ML-r2SCAN predicts that HgGa$_2$S$_4$ (mercury thiogallate) (space group No. 82) has a largest longitudinal e of 0.36 C/m². ML-r2SCAN gives AlCa (space group No. 221) an interband ε2 (1 eV) of 7.8. ML-r2SCAN predicts that AlCuGaSr (space group No. 160) has a spin polarisation at Fermi level of 2 %. ML-r²SCAN+rVV10 gives I4/mmm In(101) on P42/mnm MoO2(001) a contact potential of -0.35 eV.